# Values estimated by a neural network for known or invented materials (not simulated directly)

[ML-r2SCAN+rVV10 with HSE06 band edges] orthorhombic HfSi(110)/rhombohedral Bi2GeTe4(0001) stack (remark: this method failed a lab check): Ec − EF at the interface = -0.40 eV
[ML-r²SCAN] HfRh2PdN in Imm2: formation energy from the elements = -0.67 eV/atom